Estimates for ideal, clean interfaces

[ML-r2SCAN+rVV10] P4/mmm PdHg(101) on P21/m ZrS3(001) (remark: this method failed a lab check: work of separation): work of separation = 0.5 J/m2
[ML-r2SCAN+rVV10] cubic tantalum nitride (100)/tetragonal Ti₅Si₄(001) stack: work of separation = 2.7 J/m2
[ML-r2SCAN+rVV10] P4/mmm FePt(100) on P63/m Ti3Se4(10-10): work of separation = 2.7 J/m2
[ML-r2SCAN+rVV10] Pm-3m TiRu(110) on Fd-3m LaMg2(100): work of separation = 2.7 J/m2
[ML-r2SCAN+rVV10] rhombohedral potassium nitrate (112̄0)/orthorhombic aluminum tantalate (001) stack: work of separation = 0.4 J/m2
[ML-r2SCAN+rVV10] cubic LiGa(100)/rhombohedral PtCoO₂(112̄0) stack: work of separation = 2.7 J/m2
[ML-r2SCAN+rVV10] rhombohedral calcium uranate (011̄2)/trigonal GST(0001) stack: work of separation = 0.2 J/m2
[ML-r2SCAN+rVV10] P4/mbm Ta3B2(100) on Pm-3m NdHg(110): work of separation = 3 J/m2
[ML-r2SCAN+rVV10] cubic titanium carbide (100)/tetragonal Mo₅Ge₃(100) stack: work of separation = 1.9 J/m2
[ML-r2SCAN+rVV10] C2221 Y3TaO7(100) on I-42d CuGaS2(110): work of separation = 1 J/m2
[ML-r2SCAN+rVV10] Pm-3n Cr3Si(100) on P6/mmm FeSn(0001): work of separation = 4.4 J/m2
[ML-r2SCAN+rVV10] cubic V₃Sn(100)/tetragonal NbPd₃(101) stack: work of separation = 4.3 J/m2